Estimates for ideal, clean interfaces

Pnma SrIn2O4(100) with a P6_3/mmc Hf3Al3C5(0001) overlayer was studied in surrogate r2SCAN+rVV10 (remark: this method failed a lab check: work of separation), where its interfacial work of separation equals 3.43 J m⁻².
Within surrogate r2SCAN+rVV10, Pnma BaBr2(101) with an I4_1/a SrAu2O4(110) overlayer is found to have an interfacial work of separation of 0.94 J m⁻².
Within surrogate r2SCAN+rVV10, P6_3/mmc Hf(10-11) with a Pnma TiB(001) overlayer is found to have an interfacial work of separation of 5.33 J m⁻².
Pm-3m NdB6(111) with a Fm-3m Ag(111) overlayer was studied in surrogate r2SCAN+rVV10, where its interfacial work of separation equals 1.55 J m⁻².
R-3m Y2C(0001) with a Fd-3m LaRu2(111) overlayer was studied in surrogate r2SCAN+rVV10, where its interfacial work of separation equals 1.69 J m⁻².
Within surrogate r2SCAN+rVV10, P4/nmm LaCuOSe(102) with a P4/mmm Sr2Nb5O9(001) overlayer (remark: this method failed a lab check: work of separation) is found to have an interfacial work of separation of 1.2 J m⁻².
Within surrogate r2SCAN+rVV10, Fd-3m TiW(111) [bcc (111)] with a P6_3/mmc Ti2GaC(0001) overlayer is found to have an interfacial work of separation of 4.36 J m⁻².
Within surrogate r2SCAN+rVV10, Fm-3m LaMg3(100) on P4/mmm MnIr(112) is found to have an interfacial work of separation of 3.15 J m⁻².
Within surrogate r2SCAN+rVV10, C2/m CuAl(10-1) with an Im-3m V(110) overlayer is found to have an interfacial work of separation of 3.61 J m⁻².
P6_3/mmc Hf2S(10-10) with a Pm-3m TmTl(111) overlayer was studied in surrogate r2SCAN+rVV10, where its interfacial work of separation equals 1.98 J m⁻².
F-43m GaAs(100) with a Cmc2_1 SrBi2Ta2O9(100) overlayer was studied in surrogate r2SCAN+rVV10, where its interfacial work of separation equals 1.69 J m⁻².
Within surrogate r2SCAN+rVV10, P6_222 TaGe2(10-10) with an I-43d Cu15Si4(110) overlayer is found to have an interfacial work of separation of 3.1 J m⁻².
Fd-3m ZnRh2O4(110) with a P4_2/nmc HgI2(001) overlayer was studied in surrogate r2SCAN+rVV10, where its interfacial work of separation equals 0.87 J m⁻².
the LiAlO2(100)/Pd(111) interface was studied in surrogate r2SCAN+rVV10 (remark: this method failed a lab check: a work of adhesion's change between two substrates), where its interfacial work of separation equals 0.73 J m⁻².
Within surrogate r2SCAN+rVV10, Fm-3m Au(111) with a P6_3/mmc Ta2AlC(0001) overlayer is found to have an interfacial work of separation of 4.1 J m⁻².
Within surrogate r2SCAN+rVV10, C2/m In2Ge2O7(010) with a Cmcm SrSn(010) overlayer (remark: this method failed a lab check: work of separation) is found to have an interfacial work of separation of 1.89 J m⁻².
Within surrogate r2SCAN+rVV10, the B-ended VB2(0001)/CuPd(110) interface (remark: this method has passed no lab check, and failed one on pairs that react) is found to have an interfacial work of separation of 3.78 J m⁻².
Within surrogate r2SCAN+rVV10, P4/nmm SnO(001) with a Fm-3m Pt(110) overlayer (remark: this method failed a lab check: work of separation) is found to have an interfacial work of separation of 2.41 J m⁻².
Within surrogate r2SCAN+rVV10, P-42m AgIn5Se8(001) on Pm-3m KMgH3(110) is found to have an interfacial work of separation of 0.46 J m⁻².
P4_2/mnm MgF2(101) with a Pmmn RuB2(100) overlayer was studied in surrogate r2SCAN+rVV10 (remark: this method failed a lab check: work of separation), where its interfacial work of separation equals 0.74 J m⁻².
Within surrogate r2SCAN+rVV10, R-3m PtTe(0001) on P42/mnm MnF2(100) (remark: this method failed a lab check: work of separation) is found to have an interfacial work of separation of 0.27 J m⁻².
Fm-3m DyH2(110) with an I4/mcm Ta5Si3(110) overlayer was studied in surrogate r2SCAN+rVV10, where its interfacial work of separation equals 2.56 J m⁻².
P6_3/mmc Ti2InN(0001) with a Pbam Ru5Si3(010) overlayer was studied in surrogate r2SCAN+rVV10, where its interfacial work of separation equals 5.17 J m⁻².
Fm-3m Ni(100) on P-3m1 La2O3(0001) was studied in surrogate r2SCAN+rVV10 (remark: this method failed a lab check: work of separation), where its interfacial work of separation equals 1.43 J m⁻².